Estimates for ideal, clean interfaces

compound, method, remark, work of separation [J/m²]
hexagonal Pm(0001) on hexagonal ZrB₂(101̄1), ML-predicted r2SCAN+rVV10, -, 2.88
cubic CoSi(110) on fcc Au(111), ML-predicted r2SCAN+rVV10, -, 2.45
TaN(112̄0) [P6̄2m] on CsCl-type PrCd(100), ML-predicted r2SCAN+rVV10, -, 3.02
film of Cu₃Au(111) on Ta-terminated Ta₂B(001), ML-predicted r2SCAN+rVV10, "this method has passed no lab check, and failed one on pairs that react", 3.99
tetragonal TiSb₂(101) on rhombohedral RbTmO₂(0001), ML-predicted r2SCAN+rVV10, this method failed a lab check: work of separation, 0.36
MAX-phase Ti₂GaN(0001) on orthorhombic Ca₂Sn(001), ML-predicted r2SCAN+rVV10, this method failed a lab check: work of separation, 2.09
P63/mmc Tm(0001) on I4/mmm La2BiO2(101), ML-predicted r2SCAN+rVV10, -, 2.33
CsCl-type LiTl(110) on cubic GaAs(100), ML-predicted r2SCAN+rVV10, this method failed a lab check: work of separation, 1.04
wurtzite-derived Zn₂PN₃(100) on α-SeO₂(100), ML-predicted r2SCAN+rVV10, -, 0.48
hexagonal Tm(101̄1) on cubic TaC(100), ML-predicted r2SCAN+rVV10, -, 2.98
bcc Nb(111) on trigonal SiTe₂(0001), ML-predicted r2SCAN+rVV10, -, 3.26
TaN(101̄1) [P6̄2m] on tetragonal Pd₄Se(001), ML-predicted r2SCAN+rVV10, -, 3.3
In(101) on B-ended ReB2(0001) (rhenium diboride structure), ML-predicted r2SCAN+rVV10, "this method has passed no lab check, and failed one on pairs that react", 1.11
cubic SrF₂(110) on double perovskite Ca₃WO₆(001), ML-predicted r2SCAN+rVV10, -, 0.9
P21/c MoO2(100) on Fd-3m LaRh2(111), ML-predicted r2SCAN+rVV10, -, 2.11
rock-salt LaBi(100) on rutile IrO₂(100), ML-predicted r2SCAN+rVV10, -, 2.57
film of La(001) on Mo-terminated Mo₃Si(110), ML-predicted r2SCAN+rVV10, "this method has passed no lab check, and failed one on pairs that react", 3.17
film of Hf(0001) on diamond-structured C(001), ML-predicted r2SCAN+rVV10, this method failed its lab check, 4.61
F-43m GaSb(111)A on R-3m RbLaS2(0001), ML-predicted r2SCAN+rVV10, -, 0.21
film of Al(001) on WSi₂(101), ML-predicted r2SCAN+rVV10, "this method has passed no lab check, and failed one on pairs that react", 2.66
film of Na(110) on LaOCl(001), ML-predicted r2SCAN+rVV10, this method failed a lab check: a work of adhesion's change between two substrates, 0.3
F-43m AlSb(100) on P-4m2 InGaSb2(001) [zincblende (100)], ML-predicted r2SCAN+rVV10, -, 2.04
Immm Ti3B4(001) on I41/amd ScVO4(101), ML-predicted r2SCAN+rVV10, this method failed a lab check: work of separation, 2.27
fcc Pt(110) on tetragonal InGaP₂(112) [zincblende (110)], ML-predicted r2SCAN+rVV10, this method failed a lab check: work of separation, 3.6
Pm-3m FeNi3(111) on Pmmn TaNi3(100), ML-predicted r2SCAN+rVV10, -, 5.26
P63/mmc AuSn(0001) on P21/c Bi2O3(010), ML-predicted r2SCAN+rVV10, this method failed a lab check: work of separation, 0.56
Ir(001) on TaB(111) (CrB structure), ML-predicted r2SCAN+rVV10, "this method has passed no lab check, and failed one on pairs that react", 6.19
cubic FeNi₃(111) on bcc V(110), ML-predicted r2SCAN+rVV10, -, 5.55
hexagonal Be(0001) on hexagonal TiB₂(0001), ML-predicted r2SCAN+rVV10, -, 4.62
cubic Yb(111) on fcc Al(100), ML-predicted r2SCAN+rVV10, -, 2
TaN(101̄1) [P6̄m2] on orthorhombic PtSi(101), ML-predicted r2SCAN+rVV10, -, 3.68
Pm-3m LaMg(100) on P4/nmm LaCuOS(102), ML-predicted r2SCAN+rVV10, this method failed a lab check: work of separation, 1.59